Surrogate-model predictions

{"compound": "monoclinic HfO2", "space_group": "P21/c", "system": "nearest-neighbor pair of a H interstitial and Na in place of one Hf atom", "method": "ML-HSE06", "remark": "shallow levels aren't counted", "thermodynamic 0/-2 level above the valence band [eV]": 1.4}
{"compound": "monoclinic ZrO2", "space_group": "P21/c", "system": "Mo occupying one Zr site in the first coordination shell of one Cl atom in place of a host O atom", "method": "ML-predicted HSE06", "binding energy (positive if they attract) (between neutral defects) [eV]": 1.05}
{"compound": "4H-SiC", "system": "Al on C's site next to Ge on Si's site", "method": "estimated HSE06", "remark": "shallow levels aren't counted", "transition level for 0/-1 relative to the VBM [eV]": 1.48}
{"compound": "silicon", "system": "interstitial F and Se substituting for Si side by side", "method": "estimated HSE06", "binding energy of the neutral pair [eV]": 1.52}
{"compound": "TiO2", "system": "-3 state of vacancy-mediated As_Ti (V_Ti partner), rutile", "method": "surrogate HSE06", "energy barrier for diffusion (excluding formation) [eV]": 1.86}
{"compound": "β-Ga2O3", "system": "complex of a Ta atom occupying a Ga site and the O vacancy", "method": "estimated HSE06", "remark": "shallow levels aren't counted", "+2/+1 level relative to the VBM [eV]": 3.05}
{"compound": "corundum (Al2O3)", "system": "extra O atom between lattice sites next to C on the O sublattice", "method": "ML-predicted HSE06", "defect-pair binding energy for C_O(0) + O_i(0) → C_O–O_i(0) [eV]": 3.3}
{"compound": "Si2N2O", "space_group": "Cmc21", "system": "C migration by the vacancy mechanism, orthorhombic, on N's site, paired with a vacancy of N, charge +2", "method": "estimated HSE06", "activation energy for migration [eV]": 4.07}